Output of a DFT surrogate for real and hypothetical materials (not first-principles results)

P-62m Pt2Ge(10-10) on Pnma Tl2BeF4(001); ML-r2SCAN+rVV10 with HSE06 band edges (remark: this method failed a lab check); electron barrier: 2.60 eV
ScSi(001) contact to NaYS2(0001), lattice match 4; ML-r2SCAN+rVV10 with HSE06 band edges (remark: this method failed a lab check); electron barrier: 0.70 eV
NbB2(10-11) contact to ZnGa2S4(100); ML-r2SCAN+rVV10 with HSE06 band edges (remark: this method failed a lab check); electron barrier: 1.60 eV
β-MoTe2(001) contact to MgAl2C2(10-11); ML-r2SCAN+rVV10 with HSE06 band edges (remark: this method failed a lab check); electron barrier: 2.32 eV
Pnma CoB(001) on P6322 BaAl2O4(0001); ML-r2SCAN+rVV10 with HSE06 band edges (remark: this method failed a lab check); electron barrier: 1.91 eV
ZrW2(111) contact to Nd2O2S(0001); ML-r2SCAN+rVV10 with HSE06 band edges (remark: this method failed a lab check; 4f levels left out); electron barrier: 0.85 eV
ZrH2(101) contact to Ta2O5(100); ML-r2SCAN+rVV10 with HSE06 band edges (remark: this method failed a lab check); electron barrier: 0.48 eV
RhTe(10-10) contact to ZnF2(100); ML-r2SCAN+rVV10 with HSE06 band edges (remark: this method failed a lab check); electron barrier: 1.50 eV